# Learned estimates of DFT results (not first-principles results)

Formula  Symmetry  Functional  Elastic stiffness C11 [GPa]
cesium copper sulfide (Cs<sub>2</sub>Cu<sub>3</sub>S<sub>3</sub>)  C2  ML-r2SCAN+rVV10  56
intermetallic Eu<sub>5</sub>Pb<sub>3</sub>  I4/mcm  ML-r2SCAN  53